| Compound | Space group | System | Functional | Remark | Ionization potential [eV] |
|---|---|---|---|---|---|
| Tl6TeS2 | P31m, no. 157 | (2-1-14)-oriented surface, from the bulk band edges | ML-r2SCAN+rVV10 | - | 4.4 |
| GaSmO3 | P63/mmc | (10-10) surface, from the bulk band edges | ML-DFT-HSE06 | 4f levels left out | 6.6 |